Within ML-r2SCAN meta-GGA, non-crystalline Al2O3-doped CaO (4.7 mol% Al2O3) (remark: a learned potential made the glass) is found to have an ε(0) of 13.